# ML estimates for materials that may not exist (not calculations)

* BiRuNiPt [F-43m, cubic]: ML-r2SCAN bare plasma frequency ω_pl 3.77 eV
* SiO2/HfO2 (amorphous, oxide dipole layer with Eu/Sm = 75/25): ML-r2SCAN (remark: a learned potential made the glass; this method failed a lab check; the HfO2 is largely crystalline) ΔV_T -0.427 V
* Cu12Mg3CsPO12 [P-42c, tetragonal]: ML-r2SCAN bulk modulus B 96 GPa
* amorphous Ge35Co31Mg28Si6 oxynitride with 15% N: ML-r²SCAN with HSE06's shift (remark: a learned potential made the glass; this method failed a lab check) estimated E_g (Tauc) 3.88 eV
* non-crystalline Si–Y–P–Ba–O (15 at.% Si, 8.5 at.% Y, 8.2 at.% P, 2.4 at.% Ba and 65.8 at.% O): ML-r²SCAN+rVV10 (remark: a learned potential made the glass) volumetric mass density 3.36 g/cc
* LaPrSi4Rh10 [Immm, orthorhombic], (010) facet: ML-r2SCAN WF 4.01 eV
* amorphous Al66La31Si3: ML-r2SCAN (remark: a learned potential made the glass; the modulus is about 15% above a fully relaxed glass's) Young's modulus E 67 GPa
* Sr3Pt2Cu [Pnma], (101) surface: an ML model of the study of adsorption in HSE06 (starting from r²SCAN's structures) ΔE_Cl* (HSE06) -2.75 eV
* Sn3Ni2Y3 [Cmcm, orthorhombic]: ML-PBEsol shear modulus 49 GPa
* Hg3In [P-4m2, tetragonal]: ML-r2SCAN ρ(300 K) 35.8 μΩ-cm
* KTaO3–PbSn0.5Ti0.5O3 heterointerface grown on Sr0.5Ca0.5TiO3(001): an ML model of a dielectric-dependent hybrid with spin–orbit coupling (remark: this method failed a lab check) ΔE_v (KTaO3 relative to PbSn0.5Ti0.5O3) -1.18 eV
* I41/amd HfSiO4(100) on Immm LiC(101): ML-r²SCAN+rVV10 (remark: this method failed a lab check) work of separation 1.04 J m⁻²
* BaTi2O5 [Cmcm]: ML-r2SCAN hole mass 2.05 m_e
* CrPtZnO3 [R3m, rhombohedral], (11-20) facet: an ML model of the study of adsorption in HSE06 (starting from r²SCAN's structures) OH adsorption energy (HSE06) -0.28 eV
* amorphous La36Ba32Al22Zr10 oxynitride with 26% N: ML-r²SCAN+rVV10 (remark: a learned potential made the glass) Young's modulus E 65 GPa
* WN/Si(100) Schottky contact: ML-r²SCAN with HSE06 band edges (remark: this method failed a lab check) n-type SBH 0.39 eV
* Zr15GeO32 [P1, triclinic], (-311) facet: ML-r2SCAN surface energy γ 1.25 J m⁻²
* Ta4AlSe8 [F-43m, cubic], (110) facet: ML-r2SCAN surface energy γ 0.61 J m⁻²
* amorphous Si58B37P5 oxide: ML-r²SCAN with HSE06's shift (remark: a learned potential made the glass; this method failed a lab check) estimated E_g (Tauc) 8.16 eV
* LiH2F3 [Pnma]: ML-r²SCAN+rVV10 estimated bandgap 7.71 eV
* NaYGa4H16 [C222_1, orthorhombic], (110) facet, from the bulk band edges: ML-r2SCAN ionization potential (IP) 7.31 eV
* Sn3Pd3Sc [R-3m, rhombohedral]: ML-r2SCAN estimated bandgap 0.00 eV
* Ge0.9Ho0.1O1.42N0.35/4H-SiC interface: ML-r²SCAN with hybrid band edges (remark: a learned potential made the glass; this method failed a lab check; 4f levels left out) ΔE_c (Ge0.9Ho0.1O1.42N0.35 relative to 4H-SiC) -0.21 eV
* non-crystalline Ti–W–O–N (28.9 at.% Ti, 5.1 at.% W, 51.4 at.% O and 14.5 at.% N): ML-r²SCAN+rVV10 (remark: a learned potential made the glass) Young's modulus E 132 GPa